## amorphous BScO3 on monolayer MoS2
ML-r2SCAN with hybrid band edges results
remark: a learned potential made the glass; this method failed a lab check
conduction band discontinuity (barrier for electrons): 2.79 eV

## GaN covered by a-Ho0.6Nb0.4O1.9
ML-r2SCAN with hybrid band edges results
remark: a learned potential made the glass; this method failed a lab check; 4f levels left out
conduction band discontinuity (barrier for electrons): 1.16 eV

## GaN covered by a-B0.5Ge0.5O1.5N0.17
ML-r2SCAN with hybrid band edges results
remark: a learned potential made the glass; this method failed a lab check
conduction band discontinuity (barrier for electrons): 2.27 eV

## 4H-SiC covered by a-Tm0.6Ga0.4O1.5
ML-r2SCAN with hybrid band edges results
remark: a learned potential made the glass; this method failed a lab check; 4f levels left out
conduction band discontinuity (barrier for electrons): -0.17 eV